* HgZn4S5 (P3m1): an ML model of an optimally tuned hybrid with spin-orbit coupling predicted electronic band gap 2.40 eV
* tetragonal Sm2HgO2F4 (P4/nmm, tetragonal): ML-HSE06 hybrid DFT (remark: 4f levels left out) predicted electronic band gap 3.21 eV
* La2Pa2CdGa2O12 (P42/m): an ML model of an optimally tuned hybrid with spin-orbit coupling predicted electronic band gap 5.04 eV
* orthorhombic Rb3Hg2NiF9 (P212121, orthorhombic): ML-HSE06 hybrid DFT predicted electronic band gap 3.27 eV
* triclinic Na2RhAuO4 (P-1, triclinic): ML-HSE06 hybrid DFT predicted electronic band gap 2.42 eV
* monoclinic Ba24RhP5I30 (C2/m, monoclinic): ML-HSEsol predicted electronic band gap 2.05 eV
* triclinic Ca2La3B18Rh3O38 (P-1, triclinic): ML-HSE06 hybrid DFT predicted electronic band gap 3.88 eV
* rhombohedral K4Y3ScSe8 (R-3m, rhombohedral): ML-HSE06 hybrid DFT predicted electronic band gap 2.59 eV
* Ba2Ni4InSb3 (Pmn21): ML-HSE06 hybrid DFT predicted electronic band gap 0.00 eV
* monoclinic Sr3In2Si2Bi5Pb (C2/m, monoclinic): ML-HSE06 hybrid DFT predicted electronic band gap 0.00 eV
* tetragonal AgCuCdSiS4 (I-4, tetragonal): ML-HSE06 hybrid DFT predicted electronic band gap 2.15 eV
* tetragonal Ti3NbN4 (I4/mmm, tetragonal): ML-HSE06 hybrid DFT predicted electronic band gap 0.00 eV
* hexagonal Sc2Zn6Si3 (P-62m, hexagonal): ML-HSE06 hybrid DFT predicted electronic band gap 0.00 eV
* triclinic KScH2As2O8 (P-1, triclinic): ML-HSE06 hybrid DFT predicted electronic band gap 6.15 eV
* triclinic Bi8Se3O9 (P-1, triclinic): ML-HSE06+D3 predicted electronic band gap 1.85 eV
* YHfSe3 (P-6c2): ML-HSE06 hybrid DFT predicted electronic band gap 0.00 eV